Neural-network predictions for possibly hypothetical materials (not simulated directly)

At the ML-r²SCAN level, amorphous SiO2/HfO2 with an oxide layer of 50% Sr and 50% Zr, at 10.9×10¹⁴ cations/cm² (remark: a learned potential made the glass; this method failed a lab check; the HfO2 is largely crystalline) shows a threshold voltage shift of -0.695 V.
At the ML-HSE06 level, C₁₄H₁₈O₆ (P-1, triclinic) shows an estimated VBM–CBM gap of 4.20 eV.
At the ML-r²SCAN level, a neutral strontium vacancy defect in Sr₃Ti₂O₇ (I4/mmm, tetragonal) (Sr-rich growth conditions) shows a formation energy of 8.76 eV.
According to ML-r2SCAN+rVV10, the (001) facet of NiSe₂O₅ (Pbcn, orthorhombic) has an ionization potential of 5.96 eV.
According to ML-r²SCAN, amorphous Ga₂₅.₁Ge₁₂.₄O₆₂.₅ (remark: a learned potential made the glass) has a total dielectric constant (electronic + ionic) of 10.2.
At the ML-r²SCAN level, Sr₃SnO₆ (R-3, rhombohedral) (at 300 kelvin) shows an isotopically pure κph of 6.2 W m-1 K-1.
At the ML-r2SCAN+rVV10 with HSE06 band edges level, B vacancy in Rb3B2As3 (P21/m) (in the growth that favours it most) (remark: further charges may be stable) shows a formation energy with the Fermi level at midgap of 0.93 eV.
According to an ML model of a dielectric-dependent hybrid + SOC, the SrHfO₃/NaNbO₃ heterojunction on KTaO₃(001) (remark: this method failed a lab check) has a band offset CBM(NaNbO₃) − CBM(SrHfO₃) of -2.72 eV.